{"formula": "CsRbZn4F10", "sg": "Immm", "xc": "ML-r2SCAN with spin–orbit coupling", "CB spin-splitting coefficient α [eV Å]": 0.0000}
{"formula": "Na3Pa3Tl5Re3Cl36", "sg": "Cm", "xc": "ML-r2SCAN+rVV10 shifted to the HSE06 gap", "refractive index nc at 589 nm": 1.99}
{"formula": "Co1 Ge1 Hf1 Ru1", "sg": "F-43m, No. 216", "xc": "ML-r²SCAN", "volume [Å3/atom]": 14.5}
{"formula": "C₄H₁₂GaNO", "sg": "P2₁/c, No. 14", "xc": "ML-r2SCAN with spin–orbit coupling", "band gap Eg including spin-orbit coupling (r2SCAN) [eV]": 5.08}
{"formula": "ordered K₀.₁₂₅Rb₀.₈₇₅F", "sg": "Pm-3m, No. 221", "xc": "ML-r2SCAN shifted to the HSE06 gap", "optical anisotropy Δn (589 nm)": 0.0010}
{"formula": "O4 V1 Zr2", "sg": "C2/m, No. 12", "xc": "ML-r2SCAN+rVV10", "B/G ratio": 2.05}
{"formula": "Sn2Te", "sg": "I4/mmm", "xc": "ML-r²SCAN", "Young's modulus (Y) [GPa]": 59}
{"formula": "Rb6Cr9Cu2P2S20", "sg": "I4/mmm", "xc": "ML-r²SCAN", "maximum on-site magnetic moment [Bohr magnetons]": 2.73}
{"formula": "Ca14 Cu1 O16 Pd1", "sg": "P4/mmm, No. 123", "case": "absolute temperature 300 K", "xc": "ML-r2SCAN+U", "κL at 100 nm grain size [W/(m·K)]": 5.0}
{"formula": "amorphous Al85Sr15 oxide", "xc": "ML-r2SCAN with HSE06's shift", "remark": "a learned potential made the glass; this method failed a lab check", "n(633 nm)": 1.667}
{"formula": "SrPt5", "sg": "P6/mmm", "xc": "ML-r²SCAN", "C11 [GPa]": 260}
{"formula": "Ga14 In9 Pt9 Sb8", "sg": "P3m1, No. 156", "xc": "ML-r²SCAN", "total solar absorptance of an opaque surface [%]": 38.7}
{"formula": "Bi2 O11 S2 Ti2", "sg": "C2/c, No. 15", "xc": "ML-r²SCAN", "longitudinal wave velocity [km/s]": 4.69}
{"formula": "ordered Ga₀.₅Al₀.₅Sb", "sg": "I-42d, No. 122", "case": "Fe replacing Sb (Fe_Sb), in the growth limit that most favours this defect", "xc": "ML-r2SCAN+rVV10 with HSE06 band edges", "remark": "further charges may be stable", "E_f(q = -1, EF = E_VBM) [eV]": 2.32}
{"formula": "As1 Bi1 Cl12 Ge1 Li2 Tl2", "sg": "P-1, No. 2", "xc": "ML-r2SCAN with spin–orbit coupling", "spin-splitting coefficient αVB [eV Å]": 0.0000}
{"formula": "Be3 Br1 Cu4 O12 P3", "sg": "P-43n, No. 218", "xc": "ML-r²SCAN", "widest phononic band gap [cm⁻¹]": 153}
{"formula": "LaCoInO5", "sg": "Pbam", "case": "at 300 K", "xc": "ML-r2SCAN+U", "volumetric specific heat at constant volume [MJ/(m³ K)]": 2.59}
{"formula": "Hg1 Li2 S1 Sn1 Te3", "sg": "P-1, No. 2", "xc": "ML-r2SCAN with spin–orbit coupling", "CB spin-splitting coefficient α [eV Å]": 0.6845}
{"formula": "Co1 Hf1 Mn1 Zr1", "sg": "F-43m, No. 216", "xc": "ML-r²SCAN", "ρ·λ [×10⁻¹⁶ Ω m²]": 19.7}
{"formula": "Ag4RhSbCl12", "sg": "R-3c", "xc": "ML-r2SCAN+rVV10 shifted to the HSE06 gap", "refractive index at 589 nm (E ⊥ c)": 2.07}
{"formula": "Al1 Au14 Fe1", "sg": "P4/mmm, No. 123", "xc": "ML-r²SCAN", "ρλ along the worst axis [×10⁻¹⁶ Ω m²]": 14.9}
{"formula": "Cr2 S4 Si1", "sg": "Pnma, No. 62", "xc": "ML-r²SCAN", "minimal lattice thermal conductivity (k_min) [W/(m·K)]": 0.95}
{"formula": "Pt(111) on a KCl(001) (rock salt type) substrate", "xc": "ML-r2SCAN+rVV10", "separation between the metal and substrate slabs [angstrom]": 2.76}
{"formula": "SrMo2O6", "sg": "I-4", "xc": "ML-r2SCAN+U", "TD derived from the average phonon frequency [K]": 692}